ML estimates for known or invented materials

Q: What does ML-r²SCAN+U give for tetragonal FeOsO4 (No. 109) (T = 300 K)?
A: The isotopically pure lattice thermal conductivity is 17.5 W/(m·K).

Task: estimate the ML-DFT-HSE06 result for the (11-20) surface of Gd6NpO12 (R-3) (from the bulk band edges).
Answer: valence band maximum below the vacuum level 4.87 eV

Q: What does ML-r²SCAN+D4 give for YTaO4 (P2/c)?
A: The estimated bandgap energy is 4.60 eV.

Task: estimate the ML-r²SCAN+rVV10 result for In2O3-SnO2-Ga2O3 glass (molar ratio 31.7:59.2:9.2) (remark: a learned potential made the glass).
Answer: formation energy relative to the pure elements -1.80 eV atom⁻¹

Q: What does ML-DFT-r2SCAN give for triclinic Bi3La7O12 (No. 2)?
A: The average electron effective mass is 0.78 mₑ.

Task: estimate the ML-DFT-r2SCAN result for a (11-20) slab of hexagonal AlOF (No. 187).
Answer: valence band maximum below the vacuum level 8.36 eV

Task: estimate the ML-DFT-r2SCAN result for a (001) slab of orthorhombic Sr2ZrF8 (No. 62) (from the bulk band edges).
Answer: valence band maximum below the vacuum level 8.78 eV

Task: estimate the ML-r²SCAN+rVV10 result for amorphous As36Sb10Ca34Se20 (remark: a learned potential made the glass).
Answer: mass density ρ_m 4.22 g/cm^3

Task: estimate the ML-DFT-r2SCAN result for tetragonal GeB16Te2Se15 (No. 122).
Answer: average electron effective mass 0.48 mₑ

Q: What does ML-r²SCAN with HSE06's shift give for amorphous Nb65Ba22La13 oxynitride with 13% N (remark: a learned potential made the glass; this method failed a lab check)?
A: The estimated Tauc gap is 3.87 eV.

Task: estimate the ML-r²SCAN+rVV10 with HSE06 band edges result for the R-3c Cr2O3(01-12)/Cmcm Ca3VN3(100) interface.
Answer: valence band lineup (Cr2O3 measured from Ca3VN3) -2.21 eV

Q: What does ML-r²SCAN+rVV10 give for PtSe2 monolayer/Ru(10-11)?
A: The unrelaxed work of adhesion is 2.15 J/m².